monolayer α-In2Se3 (octahedral In down) in contact with Mo(111)
functional: ML-r2SCAN+rVV10
unrelaxed separation energy per unit area: 4.28 J/m²

monolayer Sb2Te3 in contact with CoSi2(111)
functional: ML-r2SCAN+rVV10
unrelaxed separation energy per unit area: 0.66 J/m²

monolayer GaTe on Co(10-10)
functional: ML-r2SCAN+rVV10
unrelaxed separation energy per unit area: 1.02 J/m²

monolayer SnO on Zn(0001)
functional: ML-r2SCAN+rVV10
unrelaxed separation energy per unit area: 0.40 J/m²

monolayer PtTe2 in contact with Au(111)
functional: ML-r2SCAN+rVV10
unrelaxed separation energy per unit area: 0.94 J/m²

monolayer ZrNCl in contact with PtTe
functional: ML-r2SCAN+rVV10
unrelaxed separation energy per unit area: 0.23 J/m²

monolayer HfSe2 on Ir(100)
functional: ML-r2SCAN+rVV10
unrelaxed separation energy per unit area: 1.54 J/m²

monolayer WSSe (Se side down) on Fe(110)
functional: ML-r2SCAN+rVV10
unrelaxed separation energy per unit area: 1.19 J/m²

monolayer SnO in contact with Ti(0001)
functional: ML-r2SCAN+rVV10
unrelaxed separation energy per unit area: 1.74 J/m²

monolayer PdSe2 in contact with W(100)
functional: ML-r2SCAN+rVV10
unrelaxed separation energy per unit area: 5.86 J/m²

monolayer SnSe in contact with HfTe2
functional: ML-r2SCAN+rVV10
unrelaxed separation energy per unit area: 0.33 J/m²

monolayer HfSe2 on Y(10-10)
functional: ML-r2SCAN+rVV10
unrelaxed separation energy per unit area: 2.08 J/m²